Surrogate-model predictions

Fm-3m LaBi(100) on Cmcm InPO4(011) by ML-r2SCAN+rVV10 (remark: this method failed a lab check: work of separation) -> W<sub>sep</sub> 1.21 J/m²
Ti<sub>2</sub>GaN(0001)/Ti<sub>2</sub>C(111) junction by ML-r2SCAN+rVV10 -> W<sub>sep</sub> 5.57 J/m²
Pd(100)/SrCuAs(0001) junction by ML-r2SCAN+rVV10 (remark: this method failed a lab check: work of separation) -> W<sub>sep</sub> 1.4 J/m²
Ni<sub>3</sub>Sn<sub>4</sub>(001)/Pt(111) junction by ML-r2SCAN+rVV10 -> W<sub>sep</sub> 3.37 J/m²
Mg(0001)/K<sub>2</sub>Se(111) junction by ML-r2SCAN+rVV10 (remark: this method failed a lab check: work of separation) -> W<sub>sep</sub> 0.29 J/m²
Li<sub>2</sub>Se(110)/MgTiO<sub>3</sub>(10-14) junction by ML-r2SCAN+rVV10 -> W<sub>sep</sub> 0.63 J/m²
Bi(0001) on KBr(001) (rock salt structure) by ML-r2SCAN+rVV10 (remark: this method failed a lab check: a work of adhesion's change between two substrates) -> W<sub>sep</sub> 0.24 J/m²
IrO<sub>2</sub>(110)/BiOI(001) junction by ML-r2SCAN+rVV10 (remark: this method failed a lab check: work of separation) -> W<sub>sep</sub> 0.57 J/m²